## Mg5Ga2 on GaN(000-1)
ML-r2SCAN results
specific interface energy γ_i: 0.79 J/m2